Properties predicted by machine learning for possibly hypothetical materials (not simulated directly):

Calculations on a-As26Se48Sn26 with ML-r2SCAN with HSE06's shift (remark: a learned potential made the glass; this method failed a lab check) yield an estimated Tauc band gap of 0.92 eV.
With ML-r2SCAN+rVV10, without spin-orbit coupling, averaged at 300 K, over all directions, we obtain for ordered CaSb2.25As0.75 (space group R3, #146) a mean hole effective mass m_h* of 0.71 mₑ.
Calculations on Bi2 C1 N2 O2 (space group P-3m1, #164) with ML-r2SCAN meta-GGA yield a high-frequency relative permittivity of 5.91.
Calculations on the interface of β-Al0.5In0.25Ga1.25O3 with β-Ga0.75Al1.25O3 on β-AlGaO3(−201) with an ML model of a dielectric-dependent hybrid + spin-orbit coupling (remark: this method failed a lab check) yield an E_v(first layer) - E_v(second layer) of 0.53 eV.
With ML-r2SCAN+D4, we obtain for P1 Sb3 Se2 Te4 (space group Pmm2, #25) a modulus of rigidity (G) of 14.0 GPa.
Calculations on Li at an interstitial site in Ag1 Cu1 Ge1 Hg1 Te4 (space group I-4, #82) with an ML model of the study of a defect (r2SCAN, against HSE06's band edges) (remark: further charges may be stable) yield a defect formation energy at mid-gap under the most favorable growth conditions of 0.46 eV.
Calculations on LaInO3/PbSnO3 on BaSn0.25Ti0.75O3(001) with an ML model of a dielectric-dependent hybrid + spin-orbit coupling (remark: this method failed a lab check) yield an E_v(first layer) - E_v(second layer) of -0.36 eV.
Calculations on a neutral Se-site vacancy in Ca3 Se6 Tm2 (space group R-3m, #166) (Se-rich regime) with ML-r2SCAN meta-GGA yield a formation enthalpy of 4.79 eV.
Calculations on the HfIr/a-HfO2 interface, interfacial oxygen 2 nm⁻² with ML-r2SCAN meta-GGA (remark: a learned potential made the glass) yield a work of separation W_sep without relaxation of 4.06 J/m2.
Calculations on MgAu on 3C-SiC(110) with ML-r2SCAN with HSE06 band edges (remark: this method failed a lab check) yield a Schottky barrier height for electrons of 0.74 eV.
Calculations on β-Al0.5Ga1.5O3/β-Al1.25Ga0.75O3 on β-AlGaO3(−201) with an ML model of a dielectric-dependent hybrid + spin-orbit coupling (remark: this method failed a lab check) yield an E_v(first layer) - E_v(second layer) of 0.27 eV.
With ML-r2SCAN meta-GGA, we obtain for the Ce1 Cs2 O3 (11-1) surface (space group C2/m, #12) a specific surface energy of 0.32 J/m2.
With ML-r2SCAN meta-GGA, we obtain for amorphous Ni74Y18Ti8 oxide (remark: a learned potential made the glass) an energy of formation per atom of -2.37 eV atom⁻¹.
Calculations on Pt substituting for Ga in Al2 Ga1 N3 (space group Cm, #8) (in the growth limit that most favours this defect) with ML-r2SCAN with HSE06 band edges (remark: further charges may be stable) yield a defect formation energy at mid-gap of 6.82 eV.
With an ML model of a dielectric-dependent hybrid + spin-orbit coupling, we obtain for the interface of BiScO3 with YAlO3 on BaSn0.25Ti0.75O3(001) (remark: this method failed a lab check) an E_v(first layer) - E_v(second layer) of 0.90 eV.
With ML-r2SCAN+rVV10, we obtain for Bi4 Cd1 Se7 (space group C2/m, #12) a B_0 of 37.6 GPa.
Calculations on an orthorhombic CoB(110) contact on half-Heusler TaRuSb(110) with ML-r2SCAN+rVV10 with HSE06 band edges (remark: this method failed a lab check) yield a Schottky barrier height for electrons of 0.59 eV.
Calculations on the interface of Ga0.625In0.375P with Al0.375Ga0.625As0.0625P0.9375 on GaAs(001) with ML-HSE06 + spin-orbit coupling (remark: this method failed a lab check) yield an E_c(second layer) - E_c(first layer) of -0.25 eV.
With ML-r2SCAN+U, we obtain for a neutral O vacancy in MnCrHfO7 (space group C2) (O-rich) a formation enthalpy of 2.10 eV.
Calculations on Ag at an interstitial site in Ga1 Na1 O3 Sr1 (space group Cc, #9) (in the growth limit that most favours this defect) with ML-r2SCAN with HSE06 band edges (remark: further charges may be stable) yield a defect formation energy at mid-gap of 2.25 eV.
Calculations on ordered Rb2Te0.8Se0.2 (space group I4/m, #87) with ML-HSE06 hybrid DFT yield an estimated band gap E_g of 2.63 eV.
Calculations on Sn on Cu's site in Cu2ZnSiSe4 (space group I-42m) (in the growth that favours it most) with ML-r2SCAN with HSE06 band edges (remark: further charges may be stable) yield a defect formation energy at mid-gap of 2.39 eV.
With ML-r2SCAN+rVV10, we obtain for a-Ta0.81Ge0.1Ga0.06Sn0.03O2.375 (remark: a learned potential made the glass) a volumetric mass density of 7.02 g/cm3.
Calculations on Hf2 O6 Zr1 (space group Pca21, #29) with ML-r2SCAN meta-GGA yield a high-frequency relative permittivity of 4.80.
With ML-r2SCAN with HSE06 band edges, we obtain for Ge on C's site in Mg2B24C (space group P-4n2) (in the growth that favours it most) (remark: further charges may be stable) a defect formation energy at mid-gap of 2.76 eV.
Calculations on Ag4 Ca1 Ga2 La9 Mg1 Ni3 (space group P-1, #2) with ML-r2SCAN meta-GGA yield a B_0 of 45.5 GPa.
With ML-r2SCAN+rVV10 with HSE06 band edges, we obtain for a bcc Ra(110) contact on cubic SrSe(100) (remark: this method failed a lab check) a Schottky barrier height for electrons of 0.12 eV.
Calculations on Pt3 Se4 Sr1 (space group Pm-3n, #223) with ML-r2SCAN meta-GGA yield an estimated band gap E_g of 0.00 eV.
Calculations on a-Si0.68Mg0.25Al0.04P0.03O1.745 with ML-r2SCAN with HSE06's shift (remark: a learned potential made the glass; this method failed a lab check) yield an estimated Tauc band gap of 6.49 eV.
Calculations on Co2 O9 Sr1 Ti1 V2 (space group P2/m, #10) with ML-r2SCAN+U yield a ΔH_f of -2.47 eV atom⁻¹.
Calculations on O vacancy in Y5In6B5O24 (space group P21) with ML-DD-RSH-CAM (remark: further charges may be stable) yield a (+/0) CTL above the VBM of 4.59 eV.
Calculations on the Ba1 C2 O6 Zn1 (10-14) surface (space group R-3, #148) with ML-r2SCAN meta-GGA yield an IP of 5.99 eV.